Learned estimates of DFT results for known or invented materials (not first-principles results)

At the ML-r2SCAN level, Sr9Se2SO9 (space group P21, no. 4) (temperature: 300 K) shows a four-phonon percentage of the total scattering rate of heat-carrying phonons of 9.5.
According to ML-r2SCAN+U+rVV10 shifted to the HSE06 gap, Mo2K3Cl9 (space group P63/m, no. 176) has a birefringence Δn at 589 nm of 0.037.
According to ML-DD-RSH-CAM, the point defect Se(Br) in MgK2Br4 (space group P4/nmm, no. 129) (remark: further charges may be stable) has a (−/0) thermodynamic transition level below the conduction band edge of 3.71 eV.
At the ML-r2SCAN level, Li2Mg2ZrTi4Ga2 (space group I-4m2) shows an interband ε2 at 1 eV of 37.9.
According to ML-r2SCAN, Ni4Cr3HfP5 (space group P2/m, no. 10) has a V/N of 12.6 A^3/atom.
According to ML-r2SCAN+rVV10, Sr3AlP3 (space group Cmce) has an electron density-of-states effective mass of 0.61 m_0.
According to ML-r2SCAN, Y4HfCo3N5 (space group P-4) has a phonon band centre of 294 cm⁻¹.
At the ML-r2SCAN+rVV10 shifted to the HSE06 gap level, Ba2AtBrF2 (space group P4mm, no. 99) shows a birefringence Δn at 589 nm of 0.030.